Values estimated by a neural network

Calculations on Fe(110) on LaPO4(010) (monazite structure) with ML-r2SCAN+rVV10 with HSE06 band edges yield a barrier height ΦBn of 3.23 eV.